formula & functional & remark & shift in threshold voltage [V] \\
\hline
amorphous SiO$_2$/HfO$_2$ gate stack with 75% Lu–25% Be oxide dipole layer & ML-r²SCAN & a learned potential made the glass; this method failed a lab check; the HfO2 is largely crystalline & -0.20 \\